ML-r2SCAN gives TaTi3Mn4Ni8W2 (F-43m) a resistivity–mean free path product (ρλ) of 19.6 ×10⁻¹⁶ Ω m².